At the ML-r2SCAN+rVV10 and r2SCAN level, Mg2Zn2TeSe3 (space group C2) shows a largest longitudinal e of 0.17 C/m².
At the ML-DFT-r2SCAN level, sinoite (Si2ON2) shows a largest longitudinal e of 0.33 C/m².
At the ML-r2SCAN+rVV10 and r2SCAN level, AgInZrNa2Sb2Te8 (space group P1) shows a largest longitudinal e of 1.01 C/m².
At the ML-r2SCAN+rVV10 and r2SCAN level, Mg2SSe (space group P3m1) shows a largest longitudinal e of 0.55 C/m².
At the ML-DFT-r2SCAN level, GaAu2Ta2Sb (space group I-42d) shows a largest longitudinal e of 0.29 C/m².
At the ML-r2SCAN+U level, BiCoTeO6 (space group P312) shows a largest longitudinal e of 0.52 C/m².
According to ML-r2SCAN+rVV10 and r2SCAN, Zn2PbO4 (space group I-42m) has a largest longitudinal e of 0.74 C/m².
According to ML-r2SCAN+U and HSE06, YFe3PO14SeH6 (space group R3m) has a largest longitudinal e of 0.45 C/m².
At the ML-r2SCAN+rVV10 and r2SCAN level, BiSr2Ba2AsO (space group I4mm) shows a largest longitudinal e of 0.51 C/m².
At the ML-DFT-r2SCAN level, AlScSr2S5 (space group Cmc21) shows a largest longitudinal e of 0.19 C/m².
At the ML-DFT-r2SCAN level, CsCaN3O6 (space group R3) shows a largest longitudinal e of 0.08 C/m².
According to ML-r2SCAN+rVV10 and r2SCAN, CoBe3Se4 (space group P-43m) has a largest longitudinal e of 0.20 C/m².